Values estimated by a neural network.

EuCuTeF (Cmc21, #36) by ML-r2SCAN → conduction-band effective mass 0.45 m_0
Cd4Se3S (P-43m), Cd vacancy by ML-HSE06 (remark: further charges may be stable) → acceptor ionization energy (0/−1) 0.81 eV
Zn2LuGaS5 (Cmc21, #36) by ML-r²SCAN and r²SCAN+rVV10 → ε∞ 5.57
SrCaGe (Pnma, #62), v_Ca center by ML-r²SCAN with HSE06 band edges (remark: further charges may be stable) → acceptor ionization energy (0/−1) 0.04 eV
CaTe(100)/BaO(100) by ML-r²SCAN+rVV10 with HSE06 band edges → VBO (CaTe − BaO) 1.60 eV
Li16Pt7ZrH16F64 (C2/m, #12) by ML-HSE06 → estimated energy gap 4.35 eV
LaSnO3 (R-3c) by ML-r²SCAN+U → average linear thermal expansion coefficient at 300 K 10.7 ppm/°C
ZrRhGe (210) surface (Pnma, #62) by an ML model of the study of adsorption in HSE06+D4 (starting from r²SCAN+rVV10's structures) → ΔE_O* (HSE06+D4) -1.27 eV
Ba2SrTeO6 (R-3, #148), N_O center by ML-r²SCAN with HSE06 band edges (remark: further charges may be stable) → acceptor ionization energy (0/−1) 2.44 eV
BaY2S4 (R-3m), (01-15) surface by an ML model of the study of adsorption in HSE06+D4 (starting from r²SCAN's structures) → ΔE_O* (HSE06+D4) 1.05 eV
SrAgCrSe3 (P21/m, #11), at 300 K by ML-r2SCAN → lattice contribution to thermal conductivity in the isotopically pure limit 1.19 W/(m·K)
Ba3MgMnO6 (R-3c, #167), Ba–Mg exchange defect, charge: 0 by ML-r2SCAN → antisite pair formation energy (nearby sites) 3.68 eV
two-layer Ag2BrF(H2O) by ML-r²SCAN+rVV10 (remark: this method failed a lab check) → work of separation W_sep 0.571 J/m²
PtHf3Ti12S32 (C2, #5) by ML-HSE06 → formation energy from the elements -1.42 eV per atom
SrMg2F6 (C2/m, #12) by ML-HSE06 → estimated energy gap 9.04 eV
ZrS2(0001)/zinc-blende BN(100) junction by ML-r²SCAN+rVV10 (remark: this method failed a lab check) → W_sep 0.52 J/m²
AcSnSe3 (10-1) surface (P21/c, #14) by ML-r²SCAN+rVV10 → surface energy 0.46 J/m²
largely disordered Ca3Mo in contact with a-Al2O3, with 4.5 O/nm² at the interface by ML-r2SCAN (remark: a learned potential made the glass) → work of separation with slabs frozen at the interface geometry 2.84 J/m²
titanium (Ti) (P63/mmc, #194), dilute solid solution of palladium by ML-r2SCAN → E_sol relative to the pure solute element -0.73 eV
glassy In10Te78Se4S8 (at.%) by ML-r²SCAN+rVV10 (remark: a learned potential made the glass) → density ρ 5.58 g/cm3
SrBi2Ta2O9(100)/Si3Sn(112) [P-4m2] [diamond structure (110)] junction by ML-r²SCAN+rVV10 (remark: this method failed a lab check) → W_sep 2.23 J/m²
stillwellite-type lead borophosphate by ML-r2SCAN → ε(0) 17.6
monolayer BiOBr on a Sn(100) electrode by ML-r²SCAN+rVV10 with HSE06 band edges (remark: this method failed a lab check) → electron barrier height -0.33 eV
amorphous Al54Ta16Sr15Cu15 oxide by ML-r²SCAN with HSE06's shift (remark: a learned potential made the glass; this method failed a lab check) → estimated Tauc gap 4.65 eV